KPbTiTaO6 [R3m, no. 160]
functional: ML-DFT (r2SCAN)
direction-averaged coefficient of linear thermal expansion (CLTE) at room temperature: 9 ×10⁻⁶ K⁻¹

LaSmTa2O8 [P2, no. 3]
functional: ML-DFT (r2SCAN)
direction-averaged coefficient of linear thermal expansion (CLTE) at room temperature: 8 ×10⁻⁶ K⁻¹

Pm2Ti3Mn2Zn [P4mm, no. 99]
functional: ML-r2SCAN, quasi-harmonic to first order
mean linear thermal expansion coefficient at room temperature from r2SCAN: 12 ×10⁻⁶ K⁻¹

cadmium aluminum selenide [P-4, no. 81]
functional: ML-r2SCAN, quasi-harmonic to first order
mean linear thermal expansion coefficient at room temperature from r2SCAN: 8 ×10⁻⁶ K⁻¹

Ni2ZrO4 [I4/mmm, no. 139]
functional: ML-r2SCAN, quasi-harmonic to first order
mean linear thermal expansion coefficient at room temperature from r2SCAN: 8 ×10⁻⁶ K⁻¹

Mg2PN3 [Cmc21]
functional: ML-r2SCAN+rVV10, quasi-harmonic to first order
mean linear thermal expansion coefficient at room temperature from r2SCAN: 5 ×10⁻⁶ K⁻¹

NiTiN2 [I-42d]
functional: ML-r2SCAN, quasi-harmonic to first order
mean linear thermal expansion coefficient at room temperature from r2SCAN: 3 ×10⁻⁶ K⁻¹

Y2MnBBi [P2]
functional: ML-r2SCAN, quasi-harmonic to first order
mean linear thermal expansion coefficient at room temperature from r2SCAN: 11 ×10⁻⁶ K⁻¹